Estimates from a network trained on simulations for known or invented materials (not calculations)

Task: estimate the ML-r2SCAN+rVV10 result for the Pt6SiGe2 (10-11) surface [P-62m, hexagonal].
Answer: work function Φ 5.10 eV

Task: estimate the ML-r2SCAN result for the (10-14) surface of La13Si6SnRh9 [P-3c1].
Answer: work function Φ 2.80 eV

Q: What does ML-r2SCAN+U give for LaY2GaO6 [P-421m, tetragonal]?
A: The shear modulus G is 68 GPa.

Task: estimate the ML-r2SCAN result for Gd9Sc6Co17Si7 [I-42d, tetragonal].
Answer: shear modulus G 52 GPa